These calculated values have been blurred a little, so none is exact

crystal & space group & case & method & remark & result \\
\hline
monoclinic zirconium oxide & - & Hf–Ge complex (Hf$_{Zr}$–Ge$_{Zr}$) & approximate HSE & - & binding energy (positive if they attract) (between neutral defects) 0.12 eV \\
o-hafnium dioxide & Pca2$_1$, #29 & Zr–C complex (Zr$_{Hf}$–C$_{O}$) & approximate HSE & - & transition level above valence band (+1/-2) 3.11 eV \\
zircon-type hafnium orthosilicate & - & vacancy–Ti complex (V$_{O}$–Ti$_{Hf}$) & approximate HSE & - & binding energy (positive if they attract) (Ti_Hf(0) + v_O(0) → Ti_Hf–v_O(0)) 0.81 eV \\
4H-silicon carbide & - & Mg–Ga complex (Mg$_{Si}$–Ga$_{Si}$) & approximate HSE & - & transition level above valence band (-2/-3) 1.5 eV \\
ordered Hf$_{0.5}$Zr$_{0.5}$O$_2$ & Pc, #7 & H–La complex (H$_{i}$–La$_{Hf}$), an ordered alloy & approximate HSE & - & transition level below conduction band (0/-2) 1.61 eV \\
w-aluminum nitride & - & H–Ca complex (H$_{i}$–Ca$_{Al}$) & approximate HSE & - & binding energy (positive if they attract) (Ca_Al(-1) + H_i(-1) → Ca_Al–H_i(-2)) -0.42 eV \\
wurtzite gallium(III) nitride & - & N–Al complex (N$_{i}$–Al$_{Ga}$) & approximate HSE & - & binding energy (positive if they attract) (Al_Ga(0) + N_i(+1) → Al_Ga–N_i(+1)) 0.21 eV \\
β-gallia & - & N–Cl complex (N$_{O}$–Cl$_{O}$) & approximate HSE & Cl_O–N_O(+4) may not be converged & transition level above valence band (+4/+2) -0.15 eV \\
theta-Al2O3 & C2/m & Mg on Al's site next to a vacancy of Al & approximate HSE & Mg_Al–v_Al can rearrange into a lower defect & transition level above valence band (-1/-2) 0.99 eV \\
C & Fd-3m & Be on C's site next to S on C's site & approximate HSE & - & transition level above valence band (0/-1) 4.98 eV \\